Predictions of a model fitted to DFT for known or invented materials (not simulated directly).

compound & symmetry & case & functional & dissolution energy from the elemental solute [eV] \\
\hline
fcc Cu & - & dilute solid solution of selenium & ML-r²SCAN & 0.71 \\
Ti & P6_3/mmc & dilute solid solution of ruthenium & ML-r²SCAN & -0.23 \\